Estimated by a model fitted to DFT

Calculations on aluminum-site iron adjacent to an oxygen monovacancy in alpha-Al2O3 with estimated DFT-HSE06 (remark: shallow levels aren't counted) yield a transition level above valence band (+2/+1) of 2.54 eV. Calculations on P on Ti's site next to Sb on Sr's site in tetragonal SrTiO3 in I4/mcm with ML-DFT-HSE06 yield a binding energy (positive if they attract) (Fermi level at the host's own trapped hole's level) of 0.32 eV. Calculations on hafnium-site tin adjacent to hafnium-site yttrium in orthorhombic HfO2 in Pca2_1 with ML-estimated DFT-HSE06 yield a binding energy (positive if they attract) (Sn_Hf(0) + Y_Hf(-1) → Sn_Hf–Y_Hf(-1)) of 0.07 eV. With ML-DFT-HSE06, we obtain for O on N's site next to Sr on B's site in h-BN in P63/mmc a binding energy (positive if they attract) (O_N(+1) + Sr_B(-1) → O_N–Sr_B(0)) of 3.75 eV. With ML-estimated DFT-HSE06, we obtain for oxygen-site silicon adjacent to a fluorine interstitial in baddeleyite (ZrO2) a binding energy (positive if they attract) (between neutral defects) of 3.31 eV. Calculations on K migration by the vacancy mechanism in BAs in F-43m (zinc-blende, on B's site, paired with a vacancy of B, charge +1) with estimated DFT-r2SCAN yield a migration barrier of 3.48 eV. Calculations on silicon-site silver adjacent to silicon-site calcium in quartz (SiO2) in P3_221 with estimated DFT-HSE06 yield a binding energy (positive if they attract) (between neutral defects) of 2.78 eV. Calculations on diffusion of interstitial tantalum in zircon-type ZrSiO4 (charge state +1) with estimated DFT-r2SCAN yield a migration barrier of 0.64 eV. Calculations on tin-site carbon adjacent to tin-site silicon in rutile SnO2 in P4_2/mnm with ML-predicted DFT-HSE06 yield a binding energy (positive if they attract) (Fermi level at the conduction band's bottom) of 0.66 eV. Calculations on nitrogen-site arsenic adjacent to an iron interstitial in wurtzite AlN in P6_3mc with estimated DFT-HSE06 yield a binding energy (positive if they attract) (As_N(0) + Fe_i(0) → As_N–Fe_i(0)) of 0.34 eV. With ML-DFT-HSE06, we obtain for zinc-site scandium adjacent to a hydrogen interstitial in monoclinic InGaZnO4 in P2/m (an ordered alloy) a binding energy (positive if they attract) (between neutral defects) of -0.22 eV. With surrogate DFT-HSE06, we obtain for silicon-site gold adjacent to a hydrogen interstitial in zinc-blende SiGe (an ordered alloy) (remark: shallow levels aren't counted) a transition level above valence band (0/-1) of 0.57 eV. Calculations on diffusion of interstitial sulfur in garnet Y3Al5O12 (charge state +2) with surrogate DFT-r2SCAN yield a migration barrier of 1.21 eV. Calculations on gallium-site manganese adjacent to gallium-site silicon in ZB GaAs with estimated DFT-HSE06 yield a binding energy (positive if they attract) (Mn_Ga(-1) + Si_Ga(+1) → Mn_Ga–Si_Ga(0)) of 0.34 eV. Calculations on diffusion of interstitial iron in rhombohedral LiTaO3 (charge state 0) with surrogate DFT-r2SCAN yield a migration barrier of 0.74 eV. With ML-DFT-HSE06, we obtain for substitutional magnesium adjacent to an oxygen interstitial in cubic diamond (C) (remark: shallow levels aren't counted) a transition level above valence band (+1/0) of 1.21 eV. With ML-DFT-HSE06, we obtain for silicon-site nitrogen adjacent to silicon-site phosphorus in 4H-SiC a binding energy (positive if they attract) (N_Si(0) + P_Si(+1) → N_Si–P_Si(+1)) of 0.3 eV. Calculations on titanium-site tin adjacent to a chromium interstitial in anatase TiO2 with ML-predicted DFT-HSE06 (remark: shallow levels aren't counted) yield a transition level above valence band (+4/+3) of 1.57 eV. With ML-estimated DFT-HSE06, we obtain for B on Ge's site next to Ni on Ge's site in diamond-cubic Ge in Fd-3m a binding energy (positive if they attract) (B_Ge(-1) + Ni_Ge(0) → B_Ge–Ni_Ge(-1)) of -0.01 eV. Calculations on magnesium-site calcium adjacent to a hydrogen interstitial in rock-salt MgO with ML-estimated DFT-HSE06 yield a binding energy (positive if they attract) (Fermi level at the valence band's top) of 0.07 eV. Calculations on indium-site zinc adjacent to indium-site zirconium in cubic InP in F-43m with estimated DFT-HSE06 yield a binding energy (positive if they attract) (Zn_In(-1) + Zr_In(+1) → Zn_In–Zr_In(0)) of 0.29 eV. Calculations on calcium-site hafnium adjacent to fluorine-site sulfur in cubic CaF2 with ML-predicted DFT-HSE06 yield a binding energy (positive if they attract) (Hf_Ca(+2) + S_F(0) → Hf_Ca–S_F(+2)) of 0.67 eV. With ML-estimated DFT-r2SCAN, we obtain for diffusion of interstitial molybdenum in wurtzite ZnO (charge state +2) a migration barrier of 1.05 eV. Calculations on oxygen-site fluorine adjacent to hafnium-site iron in monoclinic HfZrO4 in Pc (an ordered alloy) with ML-DFT-HSE06 yield a binding energy (positive if they attract) (F_O(+1) + Fe_Hf(-1) → F_O–Fe_Hf(0)) of 0.35 eV.